Formula  Space group  Case  Method  Result
BaAc2CoS5  I4/mcm  at 300 K  ML-r2SCAN  κL (isotopically pure) 1.3 W m-1 K-1
tetragonal CaNaBN2  I-4m2, tetragonal  -  ML-r2SCAN  average lattice thermal conductivity κL at 300 K without isotope scattering (Boltzmann transport equation, r2SCAN) 5 W m-1 K-1
orthorhombic La2SbInO7  Imma, orthorhombic  at T = 300 K  ML-r2SCAN  κL (isotopically pure) 4 W m-1 K-1
triclinic TlTeI3  P1, triclinic  -  ML-r2SCAN+rVV10  average lattice thermal conductivity κL at 300 K without isotope scattering (Boltzmann transport equation, r2SCAN) 0.24 W m-1 K-1
orthorhombic Bi2Sr2O5  Cmce, orthorhombic  at T = 300 K  ML-r2SCAN  κL (isotopically pure) 2.0 W m-1 K-1
rhombohedral Y3LaO6  R-3, rhombohedral  -  ML-r2SCAN+rVV10  average lattice thermal conductivity κL at 300 K without isotope scattering (Boltzmann transport equation, r2SCAN) 8 W m-1 K-1
monoclinic HfLiCsSe3  P21/m, monoclinic  at T = 300 K  ML-r2SCAN+rVV10  κL (isotopically pure) 1.4 W m-1 K-1
tetragonal lutetium oxybromide  P4/nmm, tetragonal  at T = 300 K  ML-r2SCAN+rVV10  κL (isotopically pure) 6 W m-1 K-1